| crystal | symmetry | case | functional | result |
|---|---|---|---|---|
| monoclinic Cs₅Zn₃Sb₃Br₃F₁₇ | P2/m, monoclinic | - | ML-HSE06 hybrid DFT | electronic permittivity 2.66 |
| rhombohedral Cu₃VTe₃S | R3m, rhombohedral | - | ML-r2SCAN meta-GGA | predicted band gap 0.61 eV |
| monoclinic CaSiGeAu₂Se₂S₅ | Cc, monoclinic | - | ML-r2SCAN and r2SCAN+rVV10 | electronic permittivity 6.61 |
| Sc5As4S | I4/m | (130) surface | ML-r2SCAN+rVV10 | work function 3.77 eV |